Estimates for ideal, clean interfaces

ZnAl₂O₄(100) covered by LaPt₂(100); ML-r²SCAN+rVV10 (remark: this method failed a lab check: work of separation); ideal work of separation 3.08 J/m²
Cs₂O(10-14) covered by Sn(100); ML-r²SCAN+rVV10 (remark: this method failed a lab check: work of separation); ideal work of separation 0.46 J/m²
C2/m TiO(20-1) on P63/mmc Tm(0001); ML-r²SCAN+rVV10; ideal work of separation 2.75 J/m²
Hf₂Si(001) covered by CuAu(101); ML-r²SCAN+rVV10; ideal work of separation 3.74 J/m²
MgPd(110) covered by TiB(101); ML-r²SCAN+rVV10; ideal work of separation 2.94 J/m²
Y₂BiO₂(103) covered by cubic La(100); ML-r²SCAN+rVV10; ideal work of separation 1.66 J/m²
AlO₂H(100) covered by cubic CsPbBr₃(110); ML-r²SCAN+rVV10; ideal work of separation 0.36 J/m²
MgB₄(100) covered by AuSn(0001); ML-r²SCAN+rVV10 (remark: this method failed a lab check: work of separation); ideal work of separation 1.79 J/m²
CrN(100) covered by Li₂S(110); ML-r²SCAN+rVV10; ideal work of separation 1.01 J/m²
Ce(001) on TaB(111) (CrB structure); ML-r²SCAN+rVV10 (remark: this method has passed no lab check, and failed one on pairs that react); ideal work of separation 3.45 J/m²
Tl(0001)/WO₃(001) interface; ML-r²SCAN+rVV10 (remark: this method failed a lab check: a work of adhesion's change between two substrates); ideal work of separation 0.67 J/m²
ThRh₃(100) covered by CoAl(110); ML-r²SCAN+rVV10; ideal work of separation 4.52 J/m²
RbSmO₂(10-14) covered by ZrW₂(110); ML-r²SCAN+rVV10 (remark: this method failed a lab check: work of separation); ideal work of separation 1.73 J/m²
Fm-3m Rh2P(110) on Fm-3m ThGe(100); ML-r²SCAN+rVV10; ideal work of separation 2.63 J/m²
MgPd(111) covered by TiAl(101); ML-r²SCAN+rVV10; ideal work of separation 3.14 J/m²
LiOH(001) covered by Nb(110); ML-r²SCAN+rVV10 (remark: this method failed a lab check: work of separation); ideal work of separation 0.54 J/m²
ScSi(111) covered by HfSi(210); ML-r²SCAN+rVV10; ideal work of separation 2.61 J/m²
HfN(100) covered by AuZn(110); ML-r²SCAN+rVV10; ideal work of separation 2.22 J/m²
Ru(10-10) covered by NbAs(001); ML-r²SCAN+rVV10; ideal work of separation 5.42 J/m²
P-6m2 MoP(10-10) on I4/mcm Co2B(101); ML-r²SCAN+rVV10; ideal work of separation 3.75 J/m²
Pm-3m BaSnO3(110) on Pnma LaScO3(100); ML-r²SCAN+rVV10; ideal work of separation 3.12 J/m²
YMg(110) covered by Ba₂Nb₅O₉(001); ML-r²SCAN+rVV10; ideal work of separation 1.77 J/m²
LaNi₂(111) covered by YSb(100); ML-r²SCAN+rVV10; ideal work of separation 1.47 J/m²
TmIn₃(110) covered by HfN(100); ML-r²SCAN+rVV10; ideal work of separation 1.7 J/m²
Ba₂NF(0001) covered by TiSi₂(021) [Cmcm]; ML-r²SCAN+rVV10 (remark: this method failed a lab check: work of separation); ideal work of separation 0.89 J/m²
ThN(100) covered by Nb₂AlC(0001); ML-r²SCAN+rVV10; ideal work of separation 2.79 J/m²
In(110) covered by V₃B₂(201); ML-r²SCAN+rVV10; ideal work of separation 2.34 J/m²
Cu₃TaSe₄(100) covered by KH(100); ML-r²SCAN+rVV10; ideal work of separation 0.87 J/m²
Ca₄P₂O(001) covered by NiSi₂(111); ML-r²SCAN+rVV10 (remark: this method failed a lab check: work of separation); ideal work of separation 1.03 J/m²
CuBSe₂(110) covered by ZrSi₂(001); ML-r²SCAN+rVV10 (remark: this method failed a lab check: work of separation); ideal work of separation 0.98 J/m²
MgB₉N(0001) covered by NbIr(110); ML-r²SCAN+rVV10 (remark: this method failed a lab check: work of separation); ideal work of separation 4.31 J/m²
TaB(001) covered by Rh(110); ML-r²SCAN+rVV10; ideal work of separation 5.77 J/m²